Properties predicted by machine learning (not calculations)

In8Al23BiP32 (space group P-42m), Al vacancy; ML-HSE06 (remark: further charges may be stable); trap level Et − Ev (+1/0): 0.52 eV